Estimates, from a fitted model

Columns: ML-estimated energy gap [electron volts]; ML-estimated formation enthalpy [eV/atom]
CdSe0.23S0.77: 2.22 -0.77
BaNbPO2: 1.02 -2.48
TbGeSbTe4: 0.43 -0.66
BiPPt0.93Rh0.07: 0.12 -0.46
Rb2HgSnS4: 2.69 -0.89
Ni0.36Zn0.64O: 3.36 -1.59
Ga0.878Al0.122As0.19Sb0.81: 0.84 -0.26
CaSi6N8: 3.92 -1.30